Surrogate-model predictions for known or invented materials (not calculations):

1. VNa2Ga [Fm-3m], (111) surface: ML-r2SCAN+rVV10 surface energy per unit area 0.49 J m-2
2. ZnSnAs2 [Pna21], (110) surface: ML-DFT (r2SCAN) surface energy per unit area 0.62 J m-2
3. Fe3GaSn2 [P6/mmm], (10-11) surface: ML-DFT (r2SCAN) surface energy per unit area 1.32 J m-2
4. YMn₂Al₂C [P4/mmm], (113) facet: ML-DFT (r2SCAN) surface energy per unit area 1.67 J m-2
5. LiGdTe₂ [P3m1], (011̄1) facet: ML-DFT (r2SCAN) surface energy per unit area 0.35 J m-2
6. MgB₃O₄(OH)₃ [P2₁/c], (011) facet: ML-DFT (r2SCAN) surface energy per unit area 0.53 J m-2
7. TlAlSiO₄ [P2₁/c], (102̄) facet: ML-r2SCAN+rVV10 surface energy per unit area 0.88 J m-2
8. RbLiO [Pnma], (001) facet: ML-DFT (r2SCAN) surface energy per unit area 0.32 J m-2
9. Y₆Sb₅Se [C2/m], (110) facet: ML-DFT (r2SCAN) surface energy per unit area 1.04 J m-2
10. Ca3LaNi2Co2N4 [P-4], (101) surface: ML-DFT (r2SCAN) surface energy per unit area 1.38 J m-2
11. TiAu [Pm3̄m], (211) facet: ML-DFT (r2SCAN) surface energy per unit area 1.60 J m-2
12. YZnGa [P6̄2m], (112̄1) facet: ML-r2SCAN+rVV10 surface energy per unit area 1.50 J m-2